Within ML-HSE06 + SOC, the GaAsSb (68.75% Sb)/In₀.₈₁₂₅Ga₀.₁₈₇₅As₀.₅P₀.₅ heterojunction, coherently strained to (001)-oriented InP (remark: this method failed a lab check) is found to have a valence-band offset (GaAs₀.₃₁₂₅Sb₀.₆₈₇₅ minus In₀.₈₁₂₅Ga₀.₁₈₇₅As₀.₅P₀.₅) of 0.75 eV.
Na₂Si₂₅C₂₄H₁₅F (#1) was studied in ML-HSE, where its estimated band gap equals 3.52 eV.